Output of a DFT surrogate for known or invented materials (not simulated directly)

1. In5AsP4 [I-4]: ML-r²SCAN and r²SCAN+rVV10 below-bandgap Fresnel reflectance 0.275
2. monoclinic In2TiSiO7 [P2/m, no. 10]: ML-HSE06 hybrid DFT below-bandgap Fresnel reflectance 0.112
3. BiSb7Te12 [C2/m]: ML-r²SCAN and r²SCAN+rVV10 below-bandgap Fresnel reflectance 0.477
4. monoclinic PrKCl4 [P2/c, no. 13]: ML-HSE06 hybrid DFT below-bandgap Fresnel reflectance 0.0618
5. orthorhombic ZnCd2O3 [Cmc2_1, no. 36]: ML-r2SCAN meta-GGA below-bandgap Fresnel reflectance 0.168
6. orthorhombic Ta2Sr2O7 [Cmc2_1, no. 36]: ML-r2SCAN meta-GGA below-bandgap Fresnel reflectance 0.116
7. orthorhombic PbBa2O4 [Pbam, no. 55]: ML-HSE06 hybrid DFT below-bandgap Fresnel reflectance 0.121
8. monoclinic Ba2P6O17 [P2_1, no. 4]: ML-HSE06 hybrid DFT below-bandgap Fresnel reflectance 0.0480